- Y26Zr3In4Co2 in I-42m: ML-DFT (r2SCAN) formation energy -0.14 eV per atom
- AgScO4 in P4/n: ML-r2SCAN+U formation energy -1.53 eV per atom
- Cu2Ag5Zn4 in C2/m: ML-DFT (r2SCAN) formation energy -0.01 eV per atom
- Pr(OH)2Br in P21/m: ML-DFT (r2SCAN) formation energy -2.17 eV per atom
- Sc3V3In3Cu3Ir8 in F-43m: ML-DFT (r2SCAN) formation energy -0.53 eV per atom
- C14H17Bi3O2 in P-1: ML-r2SCAN+rVV10 formation energy -0.09 eV per atom
- CuK2F in P-6m2: ML-DFT (r2SCAN) formation energy -1.21 eV per atom
- ZnCsTe in Pnma: ML-r2SCAN+rVV10 formation energy -0.77 eV per atom